PRe<sub>2</sub>O<sub>9</sub> (space group Cmc2<sub>1</sub>) by ML-r2SCAN+U+rVV10 → κ<sub>min</sub> 1.0 W/(m K)
Hf<sub>5</sub>CuAl<sub>3</sub> (space group P6<sub>3</sub>/mcm) by ML-DFT (r2SCAN) (remark: probably metallic, and in good metals electrons carry most of the heat) → κ<sub>min</sub> 0.78 W/(m K)
MgAl2Te4 (space group I-4) by ML-r2SCAN+rVV10 → κ<sub>min</sub> 0.41 W/(m K)
BaSr<sub>6</sub>Mg (space group C2/m) by ML-DFT (r2SCAN) (remark: probably metallic, and in good metals electrons carry most of the heat) → κ<sub>min</sub> 0.23 W/(m K)
Ni2RhPdSi2 (space group P4mm) by ML-DFT (r2SCAN) (remark: probably metallic, and in good metals electrons carry most of the heat) → κ<sub>min</sub> 1.3 W/(m K)
Cu<sub>5</sub>Sn<sub>3</sub> (space group Pmm2) by ML-DFT (r2SCAN) (remark: probably metallic, and in good metals electrons carry most of the heat) → κ<sub>min</sub> 0.72 W/(m K)
Ba<sub>2</sub>P<sub>2</sub>Te<sub>2</sub>O<sub>11</sub> (space group P2<sub>1</sub>2<sub>1</sub>2<sub>1</sub>) by ML-DFT (r2SCAN) → κ<sub>min</sub> 0.80 W/(m K)
Ag<sub>2</sub>As<sub>2</sub>O<sub>7</sub> (space group C2/m) by ML-DFT (r2SCAN) → κ<sub>min</sub> 0.8 W/(m K)